Estimates from a network trained on simulations for possibly hypothetical materials (not calculations)

With ML-r²SCAN, we obtain for glassy Ta$_{0.32}$Hf$_{0.25}$Nb$_{0.23}$Y$_{0.2}$O$_{2.175}$ (remark: a learned potential made the glass) a static dielectric constant of 19.5.

With ML-r²SCAN, we obtain for amorphous Ge32S41Se27 (remark: a learned potential made the glass) a static dielectric constant of 6.60.